Surrogate-model predictions

Formula; Functional; Remark; Work of separation W_sep [J/m2]
Ag (111)/KMgF3 (110) (cubic perovskite structure) stack; ML-r2SCAN+rVV10; this method failed a lab check: a work of adhesion's change between two substrates; 0.42
ZnAs (010)/CdF2 (110); ML-r2SCAN+rVV10; -; 0.88
Fm-3m HfB12(110) on Immm Li2PdO2(001); ML-r2SCAN+rVV10; this method failed a lab check: work of separation; 1.9
WC (11-20)/Cr (110); ML-r2SCAN+rVV10; -; 4.53
Pt(111) on Sr2TiO4(001) (K2NiF4 structure); ML-r2SCAN+rVV10; this method failed a lab check: a work of adhesion's change between two substrates; 1.18
P-62m Pt2Ge(11-21) on P3121 GeO2(10-10); ML-r2SCAN+rVV10; this method failed a lab check: work of separation; 2.16
Pd (111)/Nb2C (0001) (anti-CdI2 structure) stack; ML-r2SCAN+rVV10; this method has passed no lab check, and failed one on pairs that react; 5.4
Pt2Si (112)/ilmenite-type CaSnO3 (01-12); ML-r2SCAN+rVV10; this method failed a lab check: work of separation; 1.7
Fm-3m YSe(100) on Pm-3m YZn(100); ML-r2SCAN+rVV10; -; 1.34
hexagonal CdS (11-20)/BaTe (100); ML-r2SCAN+rVV10; -; 0.82
Pt (100)/PdSb2 (100); ML-r2SCAN+rVV10; -; 2.97
Fd-3m HfMo2(100) on R-3m SrZrN2(10-14); ML-r2SCAN+rVV10; this method failed a lab check: work of separation; 1.97
HfRu (110)/Nb6C5 (021); ML-r2SCAN+rVV10; -; 3.95
AuZn (110)/WSi2 (101); ML-r2SCAN+rVV10; -; 2.31
Pt (001)/SnO (001) (litharge structure) stack; ML-r2SCAN+rVV10; this method failed a lab check: a work of adhesion's change between two substrates; 2.55
P-3m1 PtS2(0001) on Cmm2 V2MoO8(010); ML-r2SCAN+rVV10; -; 0.28
Cu2O (110)/BeAl2O4 (010); ML-r2SCAN+rVV10; -; 1.36
YZn (110)/Hf2Si (211); ML-r2SCAN+rVV10; -; 2.82
cubic GaN (110)/As2O5 (110); ML-r2SCAN+rVV10; -; 1.2
ZnRh2O4 (111)/MgRh2O4 (111); ML-r2SCAN+rVV10; -; 2.94
Al (111)/PdGa (100); ML-r2SCAN+rVV10; -; 2.25
I4/mcm Co2B(101) on F-43m BAs(110); ML-r2SCAN+rVV10; this method failed a lab check: work of separation; 2.71
Hf2N2S (01-11)/hexagonal CdS (11-20); ML-r2SCAN+rVV10; -; 0.44
Nb4AlC3 (0001)/hexagonal YSi2 (11-20); ML-r2SCAN+rVV10; -; 3.21